Crystal  Space group  Case  Theory  Remark  Result
KGaOS  Cmcm  (151) facet, from the bulk band edges  ML-HSE06  -  E$_{vac}$ − E$_{VBM}$ 5.70 eV
RbDyTe$_2$ (rubidium dysprosium telluride)  R$\bar{3}$m  (10$\bar{1}$4) facet  ML-r2SCAN+rVV10  -  surface energy per unit area 0.38 J m-2
ZnCdTe (Zn fraction 0.1875)–CdS heterointerface, coherently strained to (110)-oriented CdTe  -  -  ML-HSE06 with spin–orbit coupling  this method failed a lab check  barrier height for electrons going from Zn$_{0.1875}$Cd$_{0.8125}$Te to CdS -0.88 eV
Nb$_5$Zn$_3$As$_6$Pd$_{10}$  I$\bar{4}$  -  ML-r2SCAN  -  plasma energy ħω_p 1.84 eV
InAg$_3$I$_4$O$_8$F$_8$  Cmcm  -  ML-HSE06  -  estimated E$_{gap}$ 3.75 eV
ZrO2  Pca21  N on O's site, in the growth that favours it most  ML-r2SCAN with HSE06 band edges  further charges may be stable  E$_{form}$ (E$_F$ at midgap) 1.57 eV
InAsP (P fraction 0.625)–CdMgSe (Cd fraction 0.3125) heterointerface, coherently strained to (001)-oriented Zn$_{0.375}$Cd$_{0.625}$Se  -  -  ML-HSE06 with spin–orbit coupling  this method failed a lab check  barrier height for electrons going from InAs$_{0.375}$P$_{0.625}$ to Cd$_{0.3125}$Mg$_{0.6875}$Se 0.58 eV
Ca-Pd-Zn compound Ca$_2$PdZn$_3$  Cm  neutral zinc-site vacancy ($\mathrm{V_{Zn}}$), Zn-rich conditions  ML-r2SCAN+rVV10  -  energy of formation 0.96 eV
Sr$_2$V$_2$O$_7$ (strontium pyrovanadate)  C2/m  (010) facet, from the bulk band edges  ML-HSE06  -  E$_{vac}$ − E$_{VBM}$ 6.20 eV
CdS$_{0.5625}$Se$_{0.3125}$Te$_{0.125}$–InAsP (P fraction 0.6875) heterointerface, coherently strained to (001)-oriented Zn$_{0.375}$Cd$_{0.625}$Se  -  -  ML-HSE06 with spin–orbit coupling  this method failed a lab check  barrier height for electrons going from CdS$_{0.5625}$Se$_{0.3125}$Te$_{0.125}$ to InAs$_{0.3125}$P$_{0.6875}$ 0.06 eV
Y2GeO4S  Pbcm  -  ML-r2SCAN  -  modulus of rigidity 67 GPa
Sc-Ni-Co compound ScNiCo$_2$  R$\bar{3}$m  (11$\bar{2}$6) facet  ML-r2SCAN  -  work function Φ 3.96 eV